* As4Ba3Si2 (C2/c), vacancy on the As sublattice (VAs): ML-DD-RSH-CAM (remark: further charges may be stable) E(+1/0) - E_VBM 1.44 eV
* ruthenium dioxide (110)/1L tin selenide: ML-r²SCAN+rVV10 work per unit area to rigidly separate the interface 1.81 J/m²
* Rh3Sn4Zn2 (P63/mmc): ML-r²SCAN, quasi-harmonic to first order r²SCAN orientation-averaged coefficient of linear thermal expansion at 300 K 12.6 ppm/°C
* AlGaSb2(001) covered by MoIr3: ML-r²SCAN with HSE06 band edges (remark: this method failed a lab check) Ec − EF at the interface 0.54 eV
* monolayer HfS2 on Al(100): ML-r²SCAN+rVV10 with HSE06 band edges (remark: this method failed a lab check) Ec − EF at the interface 0.31 eV
* two-layer LiAsH2O2 slab: ML-r²SCAN+rVV10 (remark: this method failed a lab check) reversible work of separation per unit interface area 0.193 J/m²
* Na2TlBiCl6 (R3): ML-r²SCAN+rVV10 mh 1.75 m0
* aluminum(100) [Fm-3m]/lithium bromide (100) [Fm-3m]: ML-r²SCAN+rVV10 with HSE06 band edges (remark: this method failed a lab check) Ec − EF at the interface 3.21 eV
* AlCrBO6 (P42nm): ML-r²SCAN+U predicted band gap 0.31 eV
* KTa0.5Nb0.5O3/PbTiO3 on K0.5Na0.5NbO3(001): an ML model of a dielectric-dependent hybrid + spin-orbit coupling (remark: this method failed a lab check) valence band discontinuity ΔEv (positive if higher in KTa0.5Nb0.5O3) -1.18 eV
* GST(0001) [P-3m1] deposited on Ba2ZnAs2(110) [Ibam]: ML-r²SCAN+rVV10 with HSE06 band edges valence band discontinuity ΔEv (positive if higher in Ge2Sb2Te5) -0.29 eV
* Y3Cu2B2N3 (P-62m): ML-r²SCAN rigidity modulus 95 GPa